Calculated results with some random noise added

When the C_N-Ti_Si pair in beta-Si3N4 is calculated with approximate HSE06, the +1/0 thermodynamic level (from VBM) is 1.14 eV.
We ran approximate HSE06 on the Sr_Hf-Y_Zr pair in HfZrO4 in Pc (an ordered alloy) (remark: the host may rearrange around Sr_Hf–Y_Zr(0)) and found that its 0/-1 level relative to the VBM is 0.35 eV.